1L GeSe/Pd(100)
functional: ML-r2SCAN+rVV10 with HSE06 band edges
remark: this method failed a lab check
n-type barrier height: 0.8 eV

monolayer WSSe (S side down) on Rh(111)
functional: ML-r2SCAN+rVV10 with HSE06 band edges
remark: this method failed a lab check
n-type barrier height: 0.8 eV

monolayer PtTe2 on Ti2CCl2
functional: ML-r2SCAN+rVV10 with HSE06 band edges
remark: this method failed a lab check
n-type barrier height: 0.8 eV

1L MoS2/RuO2(110)
functional: ML-r2SCAN+rVV10 with HSE06 band edges
remark: this method failed a lab check
n-type barrier height: 1.2 eV

monolayer SnO on Rh(111)
functional: ML-r2SCAN+rVV10 with HSE06 band edges
remark: this method failed a lab check
n-type barrier height: 1.8 eV

1L phosphorene/RuAl(110)
functional: ML-r2SCAN+rVV10 with HSE06 band edges
remark: this method failed a lab check
n-type barrier height: 0.4 eV

1L ZrSe2/Rh(110)
functional: ML-r2SCAN+rVV10 with HSE06 band edges
remark: this method failed a lab check
n-type barrier height: 0.4 eV

1L PtSe2/TiN(100)
functional: ML-r2SCAN+rVV10 with HSE06 band edges
remark: this method failed a lab check
n-type barrier height: 0.5 eV

1L α-In2Se3 (octahedral In down)/ZrC(100)
functional: ML-r2SCAN+rVV10 with HSE06 band edges
remark: this method failed a lab check
n-type barrier height: -0.5 eV

1L MoSSe (Se side down)/Zr(10-10)
functional: ML-r2SCAN+rVV10 with HSE06 band edges
remark: this method failed a lab check
n-type barrier height: 0.8 eV

1L GaS/ZrSiTe
functional: ML-r2SCAN+rVV10 with HSE06 band edges
remark: this method failed a lab check
n-type barrier height: 1.3 eV

1L SnS2/HfTe2
functional: ML-r2SCAN+rVV10 with HSE06 band edges
remark: this method failed a lab check
n-type barrier height: 0.3 eV

1L GeSe/Bi(0001)
functional: ML-r2SCAN+rVV10 with HSE06 band edges
remark: this method failed a lab check
n-type barrier height: 1.0 eV

monolayer TiS3 on NiTe2
functional: ML-r2SCAN+rVV10 with HSE06 band edges
remark: this method failed a lab check
n-type barrier height: 0.3 eV

1L BiOBr/RhTe2
functional: ML-r2SCAN+rVV10 with HSE06 band edges
remark: this method failed a lab check
n-type barrier height: 0.2 eV

1L HfS2/HfN(100)
functional: ML-r2SCAN+rVV10 with HSE06 band edges
remark: this method failed a lab check
n-type barrier height: 0.2 eV

1L ZrS3/1T-TaS2
functional: ML-r2SCAN+rVV10 with HSE06 band edges
remark: this method failed a lab check
n-type barrier height: 0.6 eV

1L PtSe2/Td-MoTe2
functional: ML-r2SCAN+rVV10 with HSE06 band edges
remark: this method failed a lab check
n-type barrier height: 0.8 eV

1L PbI2/Nb2CS2
functional: ML-r2SCAN+rVV10 with HSE06 band edges
remark: this method failed a lab check
n-type barrier height: 1.6 eV

monolayer ZrSe2 on ZrN(100)
functional: ML-r2SCAN+rVV10 with HSE06 band edges
remark: this method failed a lab check
n-type barrier height: 0.2 eV

1L BiOCl/RuAl(110)
functional: ML-r2SCAN+rVV10 with HSE06 band edges
remark: this method failed a lab check
n-type barrier height: -0.3 eV

1L WSi2N4/Mo(100)
functional: ML-r2SCAN+rVV10 with HSE06 band edges
remark: this method failed a lab check
n-type barrier height: 0.3 eV

1L BiOCl/TaN(110)
functional: ML-r2SCAN+rVV10 with HSE06 band edges
remark: this method failed a lab check
n-type barrier height: -0.1 eV

monolayer SnSe2 on NbS2
functional: ML-r2SCAN+rVV10 with HSE06 band edges
remark: this method failed a lab check
n-type barrier height: 1.0 eV